Properties predicted by machine learning for materials that may not exist.

Task: estimate the ML-r2SCAN shifted to the HSE06 gap result for Na₂BeSiS₄ (I4̄).
Answer: direct optical absorption onset E_onset at 1 μm⁻¹ 5.00 eV